{"compound": "Ir3Ti4Ge", "space_group": "Fmmm", "method": "ML-DFT (r2SCAN)", "smallest principal Drude plasma energy ħω_p [eV]": 2.91}
{"compound": "Hf5Si5Rh2", "space_group": "Pm", "method": "ML-DFT (r2SCAN)", "smallest principal Drude plasma energy ħω_p [eV]": 2.34}
{"compound": "Ag5Ga2Sn2", "space_group": "P-1", "method": "ML-DFT (r2SCAN)", "smallest principal Drude plasma energy ħω_p [eV]": 4.91}
{"compound": "Hf2Ta13Zn3Pt3CN6", "space_group": "P-6m2", "method": "ML-DFT (r2SCAN)", "smallest principal Drude plasma energy ħω_p [eV]": 1.52}
{"compound": "Pt4IrSc5", "space_group": "P4/mmm", "method": "ML-DFT (r2SCAN)", "smallest principal Drude plasma energy ħω_p [eV]": 5.76}
{"compound": "Mg2Al6Te8Pt7", "space_group": "Pc", "method": "ML-DFT (r2SCAN)", "smallest principal Drude plasma energy ħω_p [eV]": 1.07}
{"compound": "Fe24Al4Ta5Sc3", "space_group": "Pmmm", "method": "ML-DFT (r2SCAN)", "smallest principal Drude plasma energy ħω_p [eV]": 2.07}
{"compound": "Au4CuCl2Rh3", "space_group": "P3m1", "method": "ML-DFT (r2SCAN)", "smallest principal Drude plasma energy ħω_p [eV]": 1.58}